These calculated values have been blurred a little, so none is exact

approximate r2SCAN gives interstitial Na (Naᵢ) diffusion in germanium [Fd3̄m, No. 227] (diamond-cubic, charge state +1) a migration barrier (in all three dimensions) of 0.97 eV. approximate HSE06 gives interstitial F (Fᵢ) diffusion in titanium(IV) oxide [I4₁/amd, No. 141] (anatase, charge state +1) (remark: At the highest saddle the closed shell isn't the lowest electronic state) a migration barrier (within the (0 0 1) plane) of 3.22 eV. approximate r2SCAN gives the Mo–vacancy pair moving on the Ni sublattice in nickel monosilicide [Pnma, No. 62] (orthorhombic) a migration barrier (along [0 1 0]) of 2.02 eV. approximate r2SCAN predicts that the S–vacancy pair moving on the O sublattice in aluminium oxide [C2/m, No. 12] (θ-phase, charge state +2) has a migration barrier (along [0 1 0]) of 2.08 eV.